formula & theory & remark & per-atom formation energy [eV atom⁻¹] \\
\hline
amorphous Ge94Ta6 oxide & ML-r2SCAN meta-GGA & a learned potential made the glass & -2.2 \\
non-crystalline gallium-germanium-selenium (8 at.% Ga, 38 at.% Ge and 54 at.% Se) & ML-r2SCAN+D3 & a learned potential made the glass & -0.2 \\
non-crystalline Ta-Mg-Si-O (cation ratio Ta:Mg:Si = 39:35:26) & ML-r2SCAN meta-GGA & a learned potential made the glass & -3.0 \\
non-crystalline arsenic-antimony-selenium (18 at.% As, 21 at.% Sb and 61 at.% Se) & ML-r2SCAN+D3 & a learned potential made the glass & -0.1 \\
amorphous Te79Mg21 oxide & ML-r2SCAN meta-GGA & a learned potential made the glass & -1.7 \\
amorphous Si52Ta43Al5 oxynitride with 28% N & ML-r2SCAN meta-GGA & a learned potential made the glass & -2.3 \\
amorphous Ga14Si12Te74 & ML-r2SCAN+D3 & a learned potential made the glass & 0.0 \\
non-crystalline germanium-antimony-tellurium (4 at.% Ge, 17 at.% Sb and 79 at.% Te) & ML-r2SCAN+D3 & a learned potential made the glass & 0.1 \\
non-crystalline Y-doped SiO2 (5 cation % Y) & ML-r2SCAN meta-GGA & a learned potential made the glass & -3.0 \\
non-crystalline gallium-germanium-antimony-tellurium (49 at.% Ga, 20 at.% Ge, 15 at.% Sb and 16 at.% Te) & ML-r2SCAN+D3 & a learned potential made the glass & -0.2 \\
non-crystalline Si16.7Al9.2Sc8.8Y5.2O44.6N15.7 & ML-r2SCAN meta-GGA & a learned potential made the glass & -2.7 \\
amorphous As45La27Al28 oxide & ML-r2SCAN meta-GGA & a learned potential made the glass & -2.8 \\